Surrogate-model predictions

crystal & space group & system & functional & migration barrier [eV] \\
\hline
corundum Al$_{2}$O$_{3}$ & - & migration of the Sb interstitial, q=+1 & estimated r²SCAN & 2.01 \\
polar orthorhombic HfO$_{2}$ & - & migration of the B$_{Hf}$–V$_{Hf}$ pair, q=-5 & ML-HSE06 & 2.41 \\
ZnO & P63mc & Ru migration by the interstitial mechanism, wurtzite, charge +1 & ML-estimated HSE06 & 0.97 \\
hexagonal BN & - & migration of the Se interstitial, q=0 & ML-predicted r²SCAN & 0.11 \\
diamond-cubic C & - & migration of the Cr interstitial, q=+1 & surrogate HSE06 & 1.88 \\
fcc Ag & - & migration of the He interstitial & ML-r²SCAN & 0.16 \\
bulk 2H-WS$_{2}$ & - & migration of the Cr interstitial, q=+3 & ML-r²SCAN & 1.36 \\
AlN & P63mc & As migration by the vacancy mechanism, wurtzite, on Al's site, paired with a vacancy of Al, charge -1 & estimated HSE06 & 3 \\
zinc-blende GaP & - & migration of the Mo interstitial, q=0 & surrogate r²SCAN & 1.2 \\
fcc Cu & - & migration of the La$_{Cu}$–V$_{Cu}$ pair & surrogate r²SCAN & 1.2 \\
β-Ga$_{2}$O$_{3}$ & - & migration of the Pd interstitial, q=+1 & surrogate HSE06 & 0.23 \\
cuprite Cu$_{2}$O & - & migration of the Co interstitial, q=+1 & ML-predicted r²SCAN & 0.66 \\
4H-SiC & - & migration of the S interstitial, q=-2 & estimated r²SCAN & 1.72 \\
diamond-cubic Si & - & migration of the Mn interstitial, q=+2 & ML-predicted r²SCAN & 0.76 \\
rhombohedral LiTaO$_{3}$ & - & migration of the Na interstitial, q=+1 & surrogate HSE06 & 1.74 \\
rhombohedral LaAlO$_{3}$ & - & migration of the Sn interstitial, q=0 & estimated r²SCAN & 0.95 \\
zinc-blende CdTe & - & migration of the N interstitial, q=-1 & ML-estimated r²SCAN & 0.95 \\
β-Si$_{3}$N$_{4}$ & - & migration of the Sb interstitial, q=-1 & surrogate HSE06 & 0.3 \\
wurtzite GaN & - & migration of the Zr interstitial, q=+3 & ML-predicted HSE06 & 1.72 \\
zinc-blende ZnS & - & migration of the F interstitial, q=-1 & ML-estimated r²SCAN & 1.24 \\
zircon-type ZrSiO$_{4}$ & - & migration of the La interstitial, q=+3 & estimated r²SCAN & 1.58 \\
ordered crystalline InGaZnO$_{4}$ & - & migration of the Pt interstitial, q=0 & surrogate r²SCAN & 0.99 \\
AlAs & F-43m & Ga migration by the interstitial mechanism, zinc-blende, charge 0 & ML-r²SCAN & 1.31 \\
garnet Y$_{3}$Al$_{5}$O$_{12}$ & - & migration of the vanadium interstitial, q=0 & ML-r²SCAN & 0.84 \\
zinc-blende ZnSe & - & migration of the Si$_{Zn}$–V$_{Zn}$ pair, q=0 & ML-predicted r²SCAN & 1.84 \\
tetragonal SnO & - & migration of the Sb interstitial, q=+5 & ML-estimated r²SCAN & 1.49 \\
rutile SnO$_{2}$ & - & migration of the S interstitial, q=-2 & estimated HSE06 & 0.53 \\
ZrO2 & P42/nmc & Ga migration by the interstitial mechanism, tetragonal, charge +3 & surrogate r²SCAN & 1.99 \\
rock-salt TiN & - & migration of the Ta$_{N}$–V$_{N}$ pair & estimated r²SCAN & 4.02 \\
diamond-cubic Ge & - & migration of the Mn interstitial, q=+1 & ML-predicted r²SCAN & 0.34 \\
hcp Ru & - & migration of the Na$_{Ru}$–V$_{Ru}$ pair & estimated r²SCAN & 2.38 \\
InP & F-43m & Al migration by the vacancy mechanism, zinc-blende, on In's site, paired with a vacancy of In, charge -3 & estimated r²SCAN & 2.26 \\